Learned estimates of DFT results for known or invented materials (not simulated directly)

We ran ML-r2SCAN and r2SCAN+rVV10 on cadmium diphosphide (CdP2) (space group I4122) and found that its ε(0) is 13.9.

When IrGeAs (space group P1) is calculated with ML-DFT-r2SCAN, the ε(0) is 32.6.

When Ba2EuPaO6 (space group P21/c) is calculated with ML-DFT-r2SCAN, the ε(0) is 25.1.

We ran ML-r2SCAN and r2SCAN+rVV10 on Ag2NiTi2Ge2S8 (space group P63/m) and found that its ε(0) is 16.5.

We ran ML-DFT-r2SCAN on AlAuS2 (space group P21) and found that its ε(0) is 8.4.

When LiHfScGe2O8 (space group Cm) is calculated with ML-DFT-r2SCAN, the ε(0) is 12.1.

When Sc2MgO4 (space group Fd-3m) is calculated with ML-DFT-r2SCAN, the ε(0) is 13.9.

When potassium chloride (KCl) (space group Fm-3m) is calculated with ML-DFT-r2SCAN, the ε(0) is 4.66.

We ran ML-r2SCAN0 on Sr4Rb3KB4O12 (space group P-1) and found that its ε(0) is 8.6.

When Hf2FePdSb2 (space group I-42d) is calculated with ML-DFT-r2SCAN, the ε(0) is 27.2.

We ran ML-r2SCAN+U and HSE06 on iron(II) bromide (FeBr2) (space group P42/mnm) and found that its ε(0) is 7.5.

We ran ML-DFT-r2SCAN on Mo3Mg2SrO12 (space group R-3c) and found that its ε(0) is 8.2.

When Ti3SeO8 (space group P2) is calculated with ML-DFT-HSE06, the ε(0) is 39.7.

We ran ML-r2SCAN+U and HSE06 on NaYMo3O8 (space group P3m1) and found that its ε(0) is 15.3.

When YAsSe3 (space group Ama2) is calculated with ML-r2SCAN and r2SCAN+rVV10, the ε(0) is 11.7.

We ran ML-DFT-r2SCAN on Sc3CuSiSe7 (space group P63) and found that its ε(0) is 17.1.

When In2Na2Te3 (space group C2/m) is calculated with ML-r2SCANh, the ε(0) is 12.1.

We ran ML-HSEsol on In3Al8P3Se3S6 (space group Pmm2) and found that its ε(0) is 10.8.

When Bi2MgCa2 (space group Cmc21) is calculated with ML-r2SCAN and r2SCAN+rVV10, the ε(0) is 18.9.

We ran ML-r2SCAN+U and HSE06 on WLuMg2O6 (space group P1) and found that its ε(0) is 17.4.

When I3PuO4(OH)2·2H2O (space group P21/c) is calculated with ML-DFT-r2SCAN, the ε(0) is 9.0.

We ran ML-r2SCAN+U and HSE06 on CrInNd2O6 (space group P21/c) and found that its ε(0) is 17.9.

We ran ML-r2SCAN+U and HSE06 on CsVC2O8 (space group P-3) and found that its ε(0) is 10.5.

We ran ML-DFT-r2SCAN on C16H14N2O4 (space group P-1) and found that its ε(0) is 4.24.